Surrogate-model predictions

| Compound | Symmetry | Case | Theory | Hopping barrier for long-range diffusion [eV] |
|---|---|---|---|---|
| BN | P63/mmc | niobium migration by the interstitial mechanism, hexagonal, charge 0 | ML-r2SCAN | 0.48 |